Estimates from a network trained on simulations for materials that may not exist (not first-principles results):

compound & symmetry & system & method & remark & ionization potential (IP) [eV] \\
\hline
Bi2GeSe4 & Cm, monoclinic & (110) surface plane, from the bulk band edges & ML-r2SCAN & - & 5.06 \\
Ba6CdCu4F24 & R-3, rhombohedral & (10-11) surface plane, from the bulk band edges & ML-r2SCAN & - & 6.51 \\
Ba3S5Ti & I4/mcm, tetragonal & (110) surface plane, from the bulk band edges & ML-r²SCAN+rVV10 & - & 4.71 \\
NaErW2O8 & C2/c & (100) surface, from the bulk band edges & ML-HSE06 & 4f levels left out & 6.96 \\
AsAuK2 & Cmcm, orthorhombic & (100) surface plane, from the bulk band edges & ML-r2SCAN & - & 1.80 \\
O12PbSn5 & Cmmm, orthorhombic & (131) surface plane, from the bulk band edges & ML-r²SCAN+rVV10 & - & 7.87 \\
Na2UF6 & P-3 & (10-10) surface, from the bulk band edges & ML-r²SCAN+U & - & 5.03 \\
NaNiO4V & Imma, orthorhombic & (211) surface plane, from the bulk band edges & ML-r2SCAN & - & 6.39 \\
bismuth metasilicate & Pnma, orthorhombic & (001) surface plane, from the bulk band edges & ML-HSE06 & - & 5.51 \\
Cu2O6SrY2 & I4/mmm, tetragonal & (112) surface plane, from the bulk band edges & ML-HSE06 & - & 5.48 \\
Sr2CuTeO6 & P-1 & (111) surface, from the bulk band edges & ML-r2SCAN & - & 4.99 \\
Bi2GdIO4 & P4/mmm, tetragonal & (102) surface plane, from the bulk band edges & ML-r2SCAN & - & 5.78 \\
Lu2SSe2 & Immm, orthorhombic & (001) surface plane, from the bulk band edges & ML-HSE06 & - & 6.16 \\
BaGe4LuN7 & P6_3mc, hexagonal & (10-10) surface plane, from the bulk band edges & ML-HSE06 & - & 5.44 \\
H18Ru7C7O8 & P2_1, monoclinic & (001) surface plane, from the bulk band edges & ML-r²SCAN+U & - & 4.19 \\
B10BaLa2O19 & C2, monoclinic & (100) surface plane, from the bulk band edges & ML-r2SCAN & - & 6.78 \\